Rough figures, taken from calculations and perturbed at random

Within approximate HSE06, the F_O-V_O complex in polar orthorhombic HfO2 is found to have a -1/-3 level relative to the VBM of 5.16 eV.

A complex of aluminum at a silicon site and scandium on the silicon site in 4H-SiC (P63mc) was studied in approximate HSE06, where its ε(-1/-2) referenced to the valence band edge equals 1.41 eV.

The nearest-neighbour configuration of the W_Hf substitutional defect and a single H interstitial in HfZrO4 (Pc) (an ordered alloy) was studied in approximate HSE06, where its transition level above valence band (+2/+1) equals 2.9 eV.

Ca on Zr's site next to Cl on O's site in monoclinic ZrO2 (P21/c) was studied in approximate HSE06 (remark: the host may rearrange around Ca_Zr–Cl_O(+3); Ca_Zr–Cl_O(+3) may not be converged; the host may rearrange around Ca_Zr–Cl_O(+2); a lower state of Ca_Zr–Cl_O(+2) may be missing), where its position of the +3/+2 level above the VBM equals 0.46 eV.